1. AlxGa1−xSb (x = 0.375)/In0.875Ga0.125As0.75Sb0.25, strained to InP (110): ML-HSE06 + SOC (remark: this method failed a lab check) electron barrier from the first layer into the second -0.75 eV
2. InP/AlAs0.5Sb0.5 on InP(110): ML-HSE06 + SOC (remark: this method failed a lab check) electron barrier from the first layer into the second 0.57 eV
3. AlP/In0.1875Al0.5625Ga0.25As, strained to GaAs (110): ML-HSE06 + SOC (remark: this method failed a lab check) electron barrier from the first layer into the second 0.44 eV
4. Zn0.75Mg0.25S0.125Se0.875/AlP, strained to MgSe (110): ML-HSE06 + SOC (remark: this method failed a lab check) electron barrier from the first layer into the second -0.05 eV
5. In0.5625Al0.4375As/In0.1875Al0.8125P on In0.9375Ga0.0625P(001): ML-HSE06 + SOC (remark: this method failed a lab check) electron barrier from the first layer into the second -0.04 eV
6. Al0.125Ga0.875As0.5625Sb0.4375/In0.75Al0.25As0.75P0.25, strained to In0.9375Al0.0625As (001): ML-HSE06 + SOC (remark: this method failed a lab check) electron barrier from the first layer into the second -0.12 eV
7. ZnS1−xTex (x = 0.625)/In0.9375Al0.0625As0.5P0.5, strained to InP (001): ML-HSE06 + SOC (remark: this method failed a lab check) electron barrier from the first layer into the second -0.78 eV
8. Cd0.5625Mg0.4375Te/CdTe on CdTe(110): ML-HSE06 + SOC (remark: this method failed a lab check) electron barrier from the first layer into the second -0.38 eV
9. In0.1875Al0.8125Sb/In0.25Ga0.75Sb on In0.5Al0.5As(001): ML-HSE06 + SOC (remark: this method failed a lab check) electron barrier from the first layer into the second -0.09 eV
10. AlP1−xSbx (x = 0.8125)/InxAl1−xP (x = 0.5), strained to GaSb (001): ML-HSE06 + SOC (remark: this method failed a lab check) electron barrier from the first layer into the second -0.43 eV
11. AlAs1−xSbx (x = 0.9375)/Hg0.0625Zn0.8125Mg0.125Te, strained to GaSb (001): ML-HSE06 + SOC (remark: this method failed a lab check) electron barrier from the first layer into the second -0.06 eV
12. AlAs0.0625P0.1875Sb0.75/AlSb, strained to InAs (001): ML-HSE06 + SOC (remark: this method failed a lab check) electron barrier from the first layer into the second 0.27 eV
13. GaAs1−xSbx (x = 0.5)/In0.5Al0.25Ga0.25As0.3125P0.6875, strained to InP (001): ML-HSE06 + SOC (remark: this method failed a lab check) electron barrier from the first layer into the second 0.08 eV
14. InxGa1−xAs (x = 0.875)/InAs1−xPx (x = 0.5625), strained to InAs (001): ML-HSE06 + SOC (remark: this method failed a lab check) electron barrier from the first layer into the second 0.27 eV
15. AlxGa1−xSb (x = 0.1875)/In0.625Ga0.375As0.9375P0.0625, strained to In0.125Al0.875Sb (001): ML-HSE06 + SOC (remark: this method failed a lab check) electron barrier from the first layer into the second -0.92 eV
16. Zn0.75Mg0.25S0.8125Te0.1875/HgxMg1−xS (x = 0.125), strained to GaAs (110): ML-HSE06 + SOC (remark: this method failed a lab check) electron barrier from the first layer into the second -0.12 eV